Q: What does ML-r2SCAN on a learned potential's paths give for P migration by the interstitial mechanism in V15WP64 (space group C2) (path: the easiest)?
A: The migration energy ΔE_m is 0.87 eV.

Task: estimate the ML-r2SCAN on a learned potential's paths result for oxygen hopping between interstitial positions in MgNb2O6 (magnesium niobate) (space group P2_1/c, #14) (path: the easiest).
Answer: migration energy ΔE_m 1.07 eV

Task: estimate the ML-r2SCAN on a learned potential's paths result for oxygen hopping between interstitial positions in TiGeO4 (space group F-43m, #216) (ion charge: 2, path: the easiest).
Answer: migration energy ΔE_m 0.79 eV

Q: What does ML-r2SCAN on a learned potential's paths give for niobium hopping between interstitial positions in VNbBaO6 (space group Pmc2_1, #26) (ion charge: 2, path: the easiest)?
A: The migration energy ΔE_m is 1.38 eV.